Surrogate-model predictions

## Ibam Ti6Ge5(010) on P63/mmc Nd(0001)
estimated r²SCAN+rVV10 results
interface separation energy: 2.58 J/m2

## P4/mbm Nb3B2(110) on R-3 ZnTiO3(0001)
estimated r²SCAN+rVV10 results
remark: this method failed a lab check: work of separation
interface separation energy: 2.44 J/m2

## hexagonal WN(0001) with an anti-ThCr2Si2-type Gd₂BiO₂(001) overlayer
estimated r²SCAN+rVV10 results
interface separation energy: 4.73 J/m2

## γ-AgI(100) with a bcc Ta(100) overlayer
estimated r²SCAN+rVV10 results
remark: this method failed a lab check: work of separation
interface separation energy: 1.8 J/m2

## cubic CuI(110) with a hexagonal InN(11-20) overlayer
estimated r²SCAN+rVV10 results
interface separation energy: 0.6 J/m2

## rhombohedral PrAlO₃(11-20) with a cubic BeSe(100) overlayer
estimated r²SCAN+rVV10 results
interface separation energy: 1.57 J/m2

## cubic Rb₂Te(111) with an orthorhombic PtSi(100) overlayer
estimated r²SCAN+rVV10 results
remark: this method failed a lab check: work of separation
interface separation energy: 0.59 J/m2

## P4/mmm FePt(001) on R-3m KLaO2(0001)
estimated r²SCAN+rVV10 results
remark: this method failed a lab check: work of separation
interface separation energy: 0.54 J/m2

## tetragonal WSi₂(001) with a cubic HfRu(110) overlayer
estimated r²SCAN+rVV10 results
interface separation energy: 4.36 J/m2

## tetragonal TeO₂(110) with a tetragonal SrWO₄(112) overlayer
estimated r²SCAN+rVV10 results
interface separation energy: 0.63 J/m2

## cubic CaO(100) with a monoclinic InTaO₄(11-1) overlayer
estimated r²SCAN+rVV10 results
interface separation energy: 1.23 J/m2

## orthorhombic InI(010) with a tetragonal Ni₂B(110) overlayer
estimated r²SCAN+rVV10 results
remark: this method failed a lab check: work of separation
interface separation energy: 1.7 J/m2

## hexagonal LaSeF(10-10) with a tetragonal LaCuOSe(100) overlayer
estimated r²SCAN+rVV10 results
interface separation energy: 0.64 J/m2

## Fm-3m Al(111) on P-3m1 Ti2O(01-11)
estimated r²SCAN+rVV10 results
interface separation energy: 2.49 J/m2

## Pb(111)/GaN(10−10) stack
estimated r²SCAN+rVV10 results
remark: this method failed its lab check
work of interfacial separation per unit area: 0.95 J/m2

## CsCl-type PrHg(111) with a tetragonal TiAl₃(101) overlayer
estimated r²SCAN+rVV10 results
interface separation energy: 2.47 J/m2

## rock-salt LiI(111) with a cubic CdSe(111)A overlayer
estimated r²SCAN+rVV10 results
interface separation energy: 0.58 J/m2

## I41md NbP(101) on P6222 NbSi2(0001)
estimated r²SCAN+rVV10 results
interface separation energy: 3.22 J/m2

## tetragonal CuGaSe₂(103) with a fcc Ag(111) overlayer
estimated r²SCAN+rVV10 results
remark: this method failed a lab check: work of separation
interface separation energy: 1.08 J/m2

## cubic BP(110) with a bcc V(110) overlayer
estimated r²SCAN+rVV10 results
remark: this method failed a lab check: work of separation
interface separation energy: 3.97 J/m2

## tetragonal PdS(101) with a cubic Si(110) overlayer
estimated r²SCAN+rVV10 results
interface separation energy: 2.1 J/m2

## cubic RuAl(100) with a cubic Fe₃O₄(100) overlayer
estimated r²SCAN+rVV10 results
interface separation energy: 4.27 J/m2

## monoclinic MoO₂(10-1) with a cubic YPd₃(111) overlayer
estimated r²SCAN+rVV10 results
interface separation energy: 2.04 J/m2

## cubic Ba₃SnO(110) with a tetragonal TaTe₄(110) overlayer
estimated r²SCAN+rVV10 results
interface separation energy: 1.23 J/m2